Estimated by a model fitted to DFT

According to ML-DFT (r2SCAN), Fe interstitial migration in rutile germanium dioxide (1+ charge state) has a migration barrier of 0.39 eV.
At the surrogate DFT (r2SCAN) level, Al interstitial migration in rutile titanium dioxide (1+ charge state) shows a migration barrier of 1.22 eV.
According to estimated DFT (r2SCAN), diffusion of Pt-site Sn via Pt vacancies in platinum (Pt) has a migration barrier of 1.42 eV.
At the surrogate hybrid DFT (HSE06) level, Ag migration by the interstitial mechanism in In2O3 (Ia-3) (bixbyite, charge +2) shows a migration barrier of 0.75 eV.
At the ML-DFT (r2SCAN) level, Sr interstitial migration in α-quartz silica (2+ charge state) shows a migration barrier of 0.41 eV.
According to ML-estimated DFT (r2SCAN), Bi interstitial migration in 4H-silicon carbide (1+ charge state) has a migration barrier of 2.54 eV.
According to ML-estimated DFT (r2SCAN), Hf migration by the interstitial mechanism in ZnTe (F-43m) (zinc-blende, charge +4) has a migration barrier of 1.76 eV.
According to ML-estimated hybrid DFT (HSE06), As interstitial migration in zircon-type ZrSiO$_4$ (1- charge state) has a migration barrier of 0.66 eV.
At the ML-predicted DFT (r2SCAN) level, Se migration by the vacancy mechanism in MgO (Fm-3m) (rock-salt, on O's site, paired with a vacancy of O, charge -2) shows a migration barrier of 5.15 eV.
According to estimated DFT (r2SCAN), Cd interstitial migration in gallium arsenide (GaAs) (2+ charge state) has a migration barrier of 0.57 eV.
At the ML-predicted DFT (r2SCAN) level, C interstitial migration in tetragonal tin monoxide (2+ charge state) shows a migration barrier of 1.07 eV.
According to ML-predicted DFT (r2SCAN), N migration by the interstitial mechanism in GaP (F-43m) (zinc-blende, charge 0) has a migration barrier of 1.36 eV.
At the estimated DFT (r2SCAN) level, Ta migration by the interstitial mechanism in La2O3 (P-3m1) (hexagonal, charge +1) shows a migration barrier of 1.31 eV.
At the estimated DFT (r2SCAN) level, Y migration by the interstitial mechanism in Ge (Fd-3m) (diamond-cubic, charge +1) shows a migration barrier of 1.44 eV.
According to ML-predicted hybrid DFT (HSE06), Ga migration by the interstitial mechanism in WS2 (P63/mmc) (bulk 2H, charge +1) has a migration barrier of 1.35 eV.
At the estimated hybrid DFT (HSE06) level, Hf interstitial migration in corundum alumina (neutral charge state) shows a migration barrier of 2.22 eV.